These calculated values have been blurred a little, so none is exact.

Based on approximate r2SCAN+rVV10 with HSE06 band edges, the valence band offset (Mg2Si relative to BaAgP) for the magnesium silicide (111)/BaAgP(0001) interface is estimated at -0.50 eV.
With exchange and correlation described by approximate DFT-r2SCAN, the migration energy along [0 0 1] for diffusion of the Be_Ga-V_Ga complex in β-gallia (-4 charge state) (remark: The guest and the vacancy have formal charges of one sign, so they may repel, and be kept together only by the definition) is 1.80 eV.
For ZrVSi deposited on diamond(100) (remark: this method failed its lab check), approximate r2SCAN with HSE06 band edges gives the barrier height Φ_Bp as 1.27 eV.
System: diffusion of the Mg_In-V_In complex in bixbyite indium sesquioxide (-4 charge state) (remark: The guest and the vacancy have formal charges of one sign, so they may repel, and be kept together only by the definition); functional: approximate DFT-HSE06; E_mig for 3D diffusion: 1.7 eV.
Estimated E_mig for 3D diffusion for In migration by the interstitial mechanism in TiO2 (I41/amd, anatase, charge +3) (approximate DFT-r2SCAN): 0.3 eV.
For the pairing energy (N_C^+1 + N_i^-1 -> (N_C–N_i)^0, positive means attraction) for N on C's site next to interstitial N in 4H-SiC (P63mc) (remark: N_i can rearrange into a lower defect), the approximate DFT-HSE06 value is about 1.01 eV.
Property: energy at the top of the highest solute-atom jump; system: Sn migration by the vacancy mechanism in BAs (F-43m, zinc-blende, on B's site, paired with a vacancy of B, charge -2) (remark: The r2SCAN search in 216 sites also met a path whose top is at only about 3.6 eV); approximate DFT-HSE06 value: 1.4 eV.
As for the C_P-Be_In complex in indium monophosphide (InP), the pairing energy (neutral pair from neutral constituents, positive means attraction) with approximate DFT-HSE06 comes out at about -0.35 eV.
[approximate r2SCAN+rVV10 with HSE06 band edges] The conduction band offset (Mo0.75W0.25S2 relative to HfSSe) for a W0.25Mo0.75S2/HfSSe heterobilayer is about 0.75 eV.
Checked the approximate r2SCAN+rVV10 with HSE06 band edges conduction band offset (Bi2Te3 relative to SnS) for a bismuth telluride/tin monosulfide heterobilayer (remark: unreliable, as it has next to no gap) and got about -1.85 eV.
This section concerns the chlorine interstitial at the interface between InAs and the GaSb(001) substrate (incorporated dose: 1.33x10^14 at/cm2), whose band offset shift (InAs − GaSb) in approximate DFT-HSE06 is about 0.2 eV.
The approximate DFT-r2SCAN charge-state transition level (-1/-2) referenced to the VBM for Ag on Zn's site next to Li on Zn's site in wurtzite ZnO (P63mc) is about 0.93 eV.
What does approximate DFT-r2SCAN give for the diffusional activation energy of diffusion of the Ru_Rh-V_Rh complex in metallic rhodium (Rh)? 3.94 eV.
